Learned estimates of DFT results for materials that may not exist (not simulated directly):

melt-quenched amorphous Si9Sb6Se85 by ML-r2SCAN+D3 (remark: a learned potential made the glass) → form. energy -0.1 eV atom⁻¹
amorphous Si60Pa35Ti5 oxynitride with 35% N by ML-r2SCAN (remark: a learned potential made the glass) → form. energy -2.3 eV atom⁻¹
Al0.46Si0.34Sr0.2O1.57 glass by ML-r2SCAN (remark: a learned potential made the glass) → form. energy -3.1 eV atom⁻¹
amorphous As72Ta19Sc9 oxynitride with 34% N by ML-r2SCAN (remark: a learned potential made the glass) → form. energy -1.7 eV atom⁻¹
melt-quenched amorphous Ge39Si25Te26S10 by ML-r2SCAN+D3 (remark: a learned potential made the glass) → form. energy 0.0 eV atom⁻¹
melt-quenched amorphous (SiO2)0.889(Al2O3)0.111 by ML-r2SCAN (remark: a learned potential made the glass) → form. energy -2.9 eV atom⁻¹
melt-quenched amorphous Ge15Se36S49 by ML-r2SCAN+D3 (remark: a learned potential made the glass) → form. energy 0.0 eV atom⁻¹
Si0.77Al0.12La0.11O1.885 glass by ML-r2SCAN (remark: a learned potential made the glass) → form. energy -3.0 eV atom⁻¹
melt-quenched amorphous Si5Sb15Se80 by ML-r2SCAN+D3 (remark: a learned potential made the glass) → form. energy -0.1 eV atom⁻¹
melt-quenched amorphous (SiO2)0.907(Sc2O3)0.093 by ML-r2SCAN (remark: a learned potential made the glass) → form. energy -3.0 eV atom⁻¹
amorphous Se oxynitride with 32% N by ML-r2SCAN (remark: a learned potential made the glass) → form. energy -1.0 eV atom⁻¹
melt-quenched amorphous Sc16Ge6Se73S5 by ML-r2SCAN+D3 (remark: a learned potential made the glass) → form. energy -0.4 eV atom⁻¹
melt-quenched amorphous Si0.95Sr0.05O1.492N0.306 by ML-r2SCAN (remark: a learned potential made the glass) → form. energy -2.5 eV atom⁻¹
melt-quenched amorphous Si0.67Al0.33O1.404N0.288 by ML-r2SCAN (remark: a learned potential made the glass) → form. energy -2.6 eV atom⁻¹
melt-quenched amorphous (Sc2O3)0.481(MgO)0.415(SiO2)0.104 by ML-r2SCAN (remark: a learned potential made the glass) → form. energy -3.3 eV atom⁻¹
amorphous Ga37Si12S36Te15 by ML-r2SCAN+D3 (remark: a learned potential made the glass) → form. energy -0.5 eV atom⁻¹
melt-quenched amorphous Ge40Si16Te24Se20 by ML-r2SCAN+D3 (remark: a learned potential made the glass) → form. energy 0.0 eV atom⁻¹
melt-quenched amorphous Si26Sb15Te6Se53 by ML-r2SCAN+D3 (remark: a learned potential made the glass) → form. energy -0.3 eV atom⁻¹
melt-quenched amorphous Te0.48Ti0.27Y0.25O1.099N0.517 by ML-r2SCAN (remark: a learned potential made the glass) → form. energy -1.9 eV atom⁻¹
melt-quenched amorphous (Al2O3)0.267(Y2O3)0.26(SiO2)0.473 by ML-r2SCAN (remark: a learned potential made the glass) → form. energy -3.3 eV atom⁻¹
amorphous Si80Ta12Y8 oxynitride with 5% N by ML-r2SCAN (remark: a learned potential made the glass) → form. energy -2.9 eV atom⁻¹
melt-quenched amorphous Ga9Si12Te79 by ML-r2SCAN+D3 (remark: a learned potential made the glass) → form. energy 0.0 eV atom⁻¹
melt-quenched amorphous Sb31S69 by ML-r2SCAN+D3 (remark: a learned potential made the glass) → form. energy -0.1 eV atom⁻¹
melt-quenched amorphous (Al2O3)0.508(SiO2)0.438(Y2O3)0.055 by ML-r2SCAN (remark: a learned potential made the glass) → form. energy -3.1 eV atom⁻¹
melt-quenched amorphous Ta0.56Si0.44O1.954N0.217 by ML-r2SCAN (remark: a learned potential made the glass) → form. energy -2.7 eV atom⁻¹
amorphous As43Te57 by ML-r2SCAN+D3 (remark: a learned potential made the glass) → form. energy 0.1 eV atom⁻¹
melt-quenched amorphous Ge12Si13Te43Se32 by ML-r2SCAN+D3 (remark: a learned potential made the glass) → form. energy -0.1 eV atom⁻¹
melt-quenched amorphous Al0.54Si0.28Y0.18O1.055N0.39 by ML-r2SCAN (remark: a learned potential made the glass) → form. energy -2.6 eV atom⁻¹
melt-quenched amorphous (Ta2O5)0.769(La2O3)0.154(TiO2)0.077 by ML-r2SCAN (remark: a learned potential made the glass) → form. energy -3.0 eV atom⁻¹
melt-quenched amorphous Si0.51Sr0.46Ta0.03O0.877N0.452 by ML-r2SCAN (remark: a learned potential made the glass) → form. energy -2.5 eV atom⁻¹
amorphous SiO2–La2O3–Sc2O3 (75 mol% SiO2, 19.4 mol% La2O3, 5.6 mol% Sc2O3) by ML-r2SCAN (remark: a learned potential made the glass) → form. energy -3.3 eV atom⁻¹
melt-quenched amorphous Mg0.48Si0.45Sr0.07O1.091N0.239 by ML-r2SCAN (remark: a learned potential made the glass) → form. energy -2.6 eV atom⁻¹